Formula & Functional & Remark & Density [g/cm³] \\
\hline
glassy Ga0.27Si0.41Te0.32 & ML-r2SCAN+rVV10 & a learned potential made the glass & 4.5 \\
glassy Ge0.56Mg0.44O1.56 & ML-r2SCAN+rVV10 & a learned potential made the glass & 4.0 \\